Estimates from a network trained on simulations for real and hypothetical materials (not calculations):

ML-DFT-r2SCAN gives crystalline TaZrN<sub>2</sub> on a-HfO<sub>2</sub>, interfacial oxygen 7 nm⁻² (remark: a learned potential made the glass; this method failed a lab check) a Φ<sub>m</sub>,eff of 4.4 eV.

ML-DFT-r2SCAN predicts that largely disordered Al<sub>3</sub>Ir on a-Al<sub>2</sub>O<sub>3</sub> (remark: a learned potential made the glass; this method failed a lab check) has a Φ<sub>m</sub>,eff of 3.6 eV.

ML-DFT-r2SCAN gives crystalline Bi<sub>3</sub>VC<sub>4</sub> on a-Al<sub>2</sub>O<sub>3</sub>, interfacial oxygen 4.5 nm⁻² (remark: a learned potential made the glass; this method failed a lab check) a Φ<sub>m</sub>,eff of 4.3 eV.

ML-DFT-r2SCAN gives Nb<sub>3</sub>Y on a-SiO<sub>2</sub> (remark: a learned potential made the glass; this method failed a lab check) a Φ<sub>m</sub>,eff of 3.3 eV.

ML-DFT-r2SCAN predicts that Sr<sub>3</sub>Pt on a-HfSiO<sub>4</sub> (remark: a learned potential made the glass; this method failed a lab check) has a Φ<sub>m</sub>,eff of 3.6 eV.

ML-DFT-r2SCAN predicts that largely disordered AlPt on a-Al<sub>2</sub>O<sub>3</sub> (remark: a learned potential made the glass; this method failed a lab check) has a Φ<sub>m</sub>,eff of 4.2 eV.

ML-DFT-r2SCAN predicts that Hf<sub>3</sub>Re on a-Al<sub>2</sub>O<sub>3</sub> (remark: a learned potential made the glass; this method failed a lab check) has a Φ<sub>m</sub>,eff of 3.6 eV.

ML-DFT-r2SCAN predicts that Zr3Au on amorphous ZrO2 with 2 O/nm² between them (remark: a learned potential made the glass; this method failed a lab check) has a Φ<sub>m</sub>,eff of 3.6 eV.

ML-DFT-r2SCAN gives Zn<sub>3</sub>Sb on a-HfO<sub>2</sub> (remark: a learned potential made the glass; this method failed a lab check) a Φ<sub>m</sub>,eff of 3.9 eV.

ML-DFT-r2SCAN gives crystalline TaV on amorphous HfSiO4 (remark: a learned potential made the glass; this method failed a lab check) a Φ<sub>m</sub>,eff of 4.1 eV.

ML-DFT-r2SCAN predicts that largely disordered LuW on a-HfO<sub>2</sub>, interfacial oxygen 2 nm⁻² (remark: a learned potential made the glass; this method failed a lab check) has a Φ<sub>m</sub>,eff of 3.5 eV.

ML-DFT-r2SCAN predicts that Hf<sub>3</sub>Y on a-HfO<sub>2</sub>, interfacial oxygen 4.5 nm⁻² (remark: a learned potential made the glass; this method failed a lab check) has a Φ<sub>m</sub>,eff of 3.4 eV.

ML-DFT-r2SCAN gives MoSc on amorphous Al2O3 (remark: a learned potential made the glass; this method failed a lab check) a Φ<sub>m</sub>,eff of 3.5 eV.

ML-DFT-r2SCAN gives Zn<sub>3</sub>Y on a-Al<sub>2</sub>O<sub>3</sub> (remark: a learned potential made the glass; this method failed a lab check) a Φ<sub>m</sub>,eff of 3.5 eV.

ML-DFT-r2SCAN predicts that crystalline MoRe on a-ZrO<sub>2</sub> (remark: a learned potential made the glass; this method failed a lab check) has a Φ<sub>m</sub>,eff of 4.1 eV.

ML-DFT-r2SCAN gives largely disordered Sc3Ni on amorphous SiO2 (remark: a learned potential made the glass; this method failed a lab check) a Φ<sub>m</sub>,eff of 3.3 eV.

ML-DFT-r2SCAN predicts that Fe3Mo on amorphous Al2O3 with 7 O/nm² between them (remark: a learned potential made the glass; this method failed a lab check) has a Φ<sub>m</sub>,eff of 5.3 eV.

ML-DFT-r2SCAN predicts that CdTa on a-ZrO<sub>2</sub> (remark: a learned potential made the glass; this method failed a lab check) has a Φ<sub>m</sub>,eff of 3.8 eV.

ML-DFT-r2SCAN gives crystalline MoC on a-Al<sub>2</sub>O<sub>3</sub>, interfacial oxygen 7 nm⁻² (remark: a learned potential made the glass; this method failed a lab check) a Φ<sub>m</sub>,eff of 5.0 eV.

ML-DFT-r2SCAN predicts that largely disordered Be<sub>3</sub>W on a-ZrO<sub>2</sub>, interfacial oxygen 2 nm⁻² (remark: a learned potential made the glass; this method failed a lab check) has a Φ<sub>m</sub>,eff of 3.8 eV.

ML-DFT-r2SCAN gives W<sub>3</sub>Sb on a-SiO<sub>2</sub> (remark: a learned potential made the glass; this method failed a lab check) a Φ<sub>m</sub>,eff of 4.4 eV.

ML-DFT-r2SCAN gives Si on a-HfSiO<sub>4</sub> (remark: a learned potential made the glass; this method failed a lab check) a Φ<sub>m</sub>,eff of 4.0 eV.

ML-DFT-r2SCAN predicts that crystalline ScTiN2 on amorphous SiO2 (remark: a learned potential made the glass; this method failed a lab check) has a Φ<sub>m</sub>,eff of 3.4 eV.

ML-DFT-r2SCAN gives crystalline NbZrC<sub>2</sub> on a-HfO<sub>2</sub> (remark: a learned potential made the glass; this method failed a lab check) a Φ<sub>m</sub>,eff of 4.0 eV.